formula; space group; system; theory; IP [eV]
BeZn3Se4; I-42m; (102) surface; ML-r²SCAN+rVV10; 6.06
LaLuSc2O6; P-1; (100) surface; ML-DFT (r2SCAN); 5.57